Surrogate-model predictions

Q: What does ML-predicted HSE give for a pair made of substitutional Fe on the Al site and substitutional Ca on the Al site (Fe_Al–Ca_Al) in wurtzite AlN?
A: The binding energy (positive if they attract) (between neutral defects) is 0.44 eV.

Task: estimate the estimated HSE result for a pair made of substitutional Ti on the B site and substitutional Ti on the B site (Ti_B–Ti_B) in c-BN (remark: shallow levels aren't counted).
Answer: transition level above valence band (0/-1) 4.82 eV

Task: estimate the estimated HSE result for a pair made of substitutional Ba on the Si site and substitutional B on the Si site (Ba_Si–B_Si) in zinc-blende Si0.5Ge0.5 (compositionally ordered alloy) (remark: shallow levels aren't counted).
Answer: transition level above valence band (0/-1) 0.17 eV

Task: estimate the surrogate HSE result for Cl on N's site next to Hf on Si's site in Si2N2O (Cmc21).
Answer: binding energy (positive if they attract) (Cl_N(+2) + Hf_Si(0) → Cl_N–Hf_Si(+2)) 0.59 eV

Q: What does surrogate HSE give for a pair made of C in an interstitial position and substitutional Hf on the Si site (C_i–Hf_Si) in low quartz (SiO2)?
A: The binding energy (positive if they attract) (Hf_Si(0) + C_i(0) → Hf_Si–C_i(0)) is 0.7 eV.

Q: What does ML-estimated HSE give for O on C's site next to Ti on C's site in C (Fd-3m) (remark: shallow levels aren't counted)?
A: The transition level above valence band (0/-1) is 3.41 eV.

Q: What does ML-predicted HSE give for a pair made of F in an interstitial position and substitutional Ni on the Al site (F_i–Ni_Al) in theta-Al2O3 (remark: shallow levels aren't counted)?
A: The transition level above valence band (0/-1) is 2.01 eV.

Q: What does estimated HSE give for a pair made of an O interstitial and a Ga-site vacancy (O_i–V_Ga) in beta-Ga2O3 (C2/m, monoclinic) (remark: shallow levels aren't counted)?
A: The transition level above valence band (+2/+1) is 1.04 eV.

Q: What does surrogate HSE give for Si on Y's site next to Sn on Y's site in cubic Y2O3 (Ia-3) (remark: shallow levels aren't counted)?
A: The transition level above valence band (-2/-3) is 5.47 eV.

Task: estimate the ML-HSE result for a pair made of substitutional W on the Ti site and substitutional W on the Ti site (W_Ti–W_Ti) in anatase TiO2 (I41/amd, tetragonal) (remark: shallow levels aren't counted).
Answer: transition level above valence band (+2/+1) 3.46 eV

Task: estimate the ML-HSE result for a pair made of H in an interstitial position and F in an interstitial position (H_i–F_i) in monoclinic ordered Hf0.5Zr0.5O2 (Pc, monoclinic) (compositionally ordered alloy).
Answer: binding energy (positive if they attract) (F_i(0) + H_i(+1) → F_i–H_i(+1)) 0.18 eV

Q: What does surrogate HSE give for a pair made of Cu in an interstitial position and substitutional Si on the F site (Cu_i–Si_F) in cubic CaF2 (Fm-3m, cubic)?
A: The binding energy (positive if they attract) (between neutral defects) is 4.93 eV.

Q: What does ML-estimated HSE give for Sn on In's site next to Y on Zn's site in InGaZnO4 (P2/m) (an ordered alloy)?
A: The binding energy (positive if they attract) (Sn_In(+1) + Y_Zn(+1) → Sn_In–Y_Zn(+2)) is -0.25 eV.

Task: estimate the surrogate HSE result for Cd on Sn's site next to Ta on Sn's site in rutile SnO2 (P42/mnm).
Answer: binding energy (positive if they attract) (Fermi level at mid-gap) 1.32 eV

Q: What does estimated HSE give for a pair made of Ni in an interstitial position and substitutional O on the Se site (Ni_i–O_Se) in 2H-WSe2 (remark: shallow levels aren't counted)?
A: The transition level above valence band (+1/0) is 0.74 eV.

Task: estimate the surrogate HSE result for a pair made of K in an interstitial position and a substitutional Te dopant (K_i–Te_Si) in c-Si (remark: shallow levels aren't counted).
Answer: transition level above valence band (+3/+2) 0.24 eV

Task: estimate the surrogate HSE result for a pair made of Cu in an interstitial position and substitutional Li on the Mg site (Cu_i–Li_Mg) in rock-salt MgO.
Answer: binding energy (positive if they attract) (Li_Mg(-1) + Cu_i(-1) → Li_Mg–Cu_i(-2)) -0.02 eV

Q: What does surrogate HSE give for a pair made of substitutional N on the O site and substitutional C on the O site (N_O–C_O) in tetragonal GeO2 (remark: shallow levels aren't counted)?
A: The transition level below conduction band (-2/-3) is 0.28 eV.

Q: What does ML-estimated r²SCAN give for W migration by the interstitial mechanism in ZnSe (F-43m) (zinc-blende, charge +1)?
A: The migration barrier is 0.67 eV.

Task: estimate the ML-predicted HSE result for a pair made of vanadium in an interstitial position and substitutional Zn on the Ga site in hexagonal GaN.
Answer: binding energy (positive if they attract) (between neutral defects) 3.57 eV

Task: estimate the estimated HSE result for a pair made of vanadium in an interstitial position and substitutional Sr on the La site in A-type La2O3 (remark: shallow levels aren't counted).
Answer: transition level above valence band (0/-1) 4.23 eV

Q: What does surrogate r²SCAN give for Hf-vacancy-assisted migration of Hf-site Fe in monoclinic HfO2 (charge state -3)?
A: The migration barrier is 3.03 eV.

Task: estimate the ML-HSE result for a pair made of C in an interstitial position and substitutional K on the W site (C_i–K_W) in tungstenite (WS2) (P63/mmc, hexagonal) (remark: shallow levels aren't counted).
Answer: transition level above valence band (0/-1) 0.35 eV

Q: What does ML-estimated HSE give for a pair made of F in an interstitial position and substitutional Se on the P site (F_i–Se_P) in zinc-blende InP (F-43m, cubic)?
A: The binding energy (positive if they attract) (between neutral defects) is 1.54 eV.